Calculated results with some random noise added

InGaZnO4 (space group P2/m), Sn on Ga's site next to a vacancy of Zn, an ordered alloy
functional: approximate HSE06
remark: the host may rearrange around v_Zn(0)
neutral-state association energy: 2.73 eV

bixbyite Y2O3, N on O's site
functional: approximate HSE06
E(+4/+2) − E_VBM: 1.31 eV